{"compound": "ScRhIr2", "space_group": "C2/m", "method": "ML-r²SCAN", "shear elastic modulus [GPa]": 121}